Properties predicted by machine learning

When TaTm6O12 (R-3) is calculated with ML-HSE06 hybrid DFT (remark: 4f levels left out), the estimated electronic band gap is 0.00 eV. We ran ML-GW (G0W0@r2SCAN) on CdHgMg2S4 (I-42m) and found that its estimated electronic band gap is 3.07 eV. When Mg3Sr2S5 (R-3m) is calculated with ML-HSE06 hybrid DFT, the estimated electronic band gap is 3.50 eV. When Sc18SiSn2Ge6Te9 (R-3m) is calculated with ML-HSE06 hybrid DFT, the estimated electronic band gap is 0.00 eV. We ran ML-G0W0 with spin-orbit coupling on C17H14N2O3 (P-1) and found that its estimated electronic band gap is 4.12 eV. We ran ML-HSE06 hybrid DFT on ScLiTe2 (C2/m) and found that its estimated electronic band gap is 1.12 eV. When C18H20N6O6 (P-1) is calculated with ML-HSE06 hybrid DFT, the estimated electronic band gap is 3.40 eV. We ran ML-GW (G0W0@r2SCAN) on Sr2TeF2 (I4/mmm) and found that its estimated electronic band gap is 4.13 eV. When V2ScAgO7 (C2) is calculated with ML-HSE06 hybrid DFT, the estimated electronic band gap is 3.28 eV. We ran ML-HSE06 hybrid DFT on AgCuHgSiTe4 (I-4) and found that its estimated electronic band gap is 0.75 eV. We ran ML-G0W0@HSE06 with spin-orbit coupling on TiCoIn (F-43m) and found that its estimated electronic band gap is 0.51 eV. When NpK5Se6 (C2/m) is calculated with ML-HSE06 hybrid DFT, the estimated electronic band gap is 1.11 eV.